Estimates, from a fitted model

Columns: ML-estimated Youngs modulus [GPa]; ML-estimated characteristic Debye temperature [K]; ML-estimated bulk modulus B [GPa]; ML-estimated thermal conductivity [W/(m K)]; ML-estimated enthalpy of formation from the elements [eV/atom]
Co2(FeSi)3 | 275, 562, 202, 7.1, -0.39
NbAlB | 334, 643, 193, 39.2, -0.60
Ge0.98Sb0.02Te (R3m, #160) | 53, 214, 36.1, 1.68, -0.23
LaZnC10N15 | 31.3, 309, 25.6, 4.00, 0.11
Ta0.05Nb0.95C0.93 | 470, 761, 298, 54, -0.73
Ta0.54Fe0.3Ge0.008Al0.152 | 253, 338, 219, 7.4, -0.23
ZrAl12 | 118, 451, 82, 37.0, -0.18
FeNiP | 199, 444, 180, 3.67, -0.51
PbZnO3 | 118, 313, 155, 4.03, -1.27
EuSn0.04C5.96 | 232, 436, 124, 25.3, -0.13
Nd1.4Ca3.6Ge4 | 89, 306, 57, 4.57, -0.78
AlPH12N3 (P21/m) | 21.1, 350, 12.2, 2.37, -0.30
Al3Sn | 65, 299, 65, 89, 0.00
Al2Pd | 115, 356, 123, 100, -0.65
V0.3Co0.7C | 307, 659, 245, 15.2, -0.05
Ta4NiC3 | 368, 452, 281, 23.3, -0.61